These calculated values have been blurred a little, so none is exact.

With the approximate r²SCAN+rVV10 with HSE06 band edges functional, the valence offset (film less substrate) for a Pca21 ZrO2(100)/Ibam Ba2ZnBi2(010) heterostructure works out to about -4.84 eV.
Going by approximate r2SCAN, the energy relative to the main interface site (in place of P, in the interior of In0.5Al0.5P) for selenium substituted for phosphorus at the interface of In0.5Al0.5P grown on In0.5Ga0.5P(001) (1.55×10¹⁴/cm²) should be about 0.0 eV.
Checked the approximate r2SCAN upper bound on the migration barrier (in all three dimensions) for Cl(i) diffusion in monoclinic ZrO2 (singly positive) (remark: The r2SCAN search in 96 sites also met a path whose top is at only about 1.2 eV) and got about 2.6 eV.
Property: hole barrier from the first layer into the second; system: the Zn0.9375Mg0.0625S0.0625Se0.9375/ZnS0.3125Se0.1875Te0.5 heterojunction, coherently strained to (001)-oriented GaAs; approximate HSE06+SOC value: about -0.73 eV.
Q: What is the approximate HSE06 binding energy (positive if they attract) (between neutral defects) for a C dopant on an O site paired with a Mo dopant on an In site in cubic In2O3 (remark: a level of C_O–Mo_In may be missing)? A: 2.44 eV.
According to approximate r2SCAN, the transition level above valence band (+1/0) for a Ti dopant on an Al site paired with a Zn dopant on an Al site in sapphire (Al2O3) equals 0.27 eV.
System: an interfacial S_Ge or S_Si defect in the Si0.75Ge0.25/Si(110) heterostructure (1.19×10¹⁴/cm²) (remark: the alloy is an ordered stand-in); functional: approximate HSE06; partition energy (inside Si0.75Ge0.25 less inside Si): about -0.14 eV.
For the valence offset (film less substrate) for a P42/mnm GeO2(100)/Cmc21 Al4CO4(010) heterostructure, the approximate r²SCAN+rVV10 with HSE06 band edges value is -1.14 eV.
